Estimates, from a fitted model

Each compound, then its ML-estimated formation enthalpy [eV/atom]
Co3S8 (space group R-3): -0.45
yttrium antimonide (YSb2): -0.9
gadolinium tin sulfide (Gd2Sn2S7): -1.4
GaH4Li: -0.14
ytterbium selenide (YbSe2): -1.6
CaO5Ti2: -3.4
chromium sulfide (CrS2): -0.76
cesium tantalum fluoride (CsTaF6): -3.4
bismuth thulium oxide (BiTmO4): -2.2
PSc2: -1.2
holmium oxide (Ho2O): -2.1
mercury sulfide (Hg2S): -0.14
Mg3Ga2H12: -0.05
Si0.89Sn0.11: -0.01
lithium germanide (Li15Ge4): -0.34
zinc oxide (Zn2O): -1.0
manganese nickel bromide (Mn2NiBr6): -1.0
OYb2: -2.1
Cu2Hf intermetallic: -0.18
cadmium carbide (Cd2C): 0.58
calcium phosphide (Ca3P2): -1.3
Br3La2N: -2.2
Ti0.7H1.5Br0.3: -0.57
SrNd2Te4 (space group Pnma): -1.7
C2P2: 0.12
aluminum fluoride (Al2F): -1.6
CaMn3O4: -2.3
sodium molybdenum nitride (Na3MoN3): -0.47
lithium molybdenum oxide (Li2Mo3O10): -2.1
ErCu2.79Ga9.21 (space group I4/mmm): -0.26
magnesium molybdenum oxide (Mg6MoO8): -2.8
AgGe2NaS5: -0.58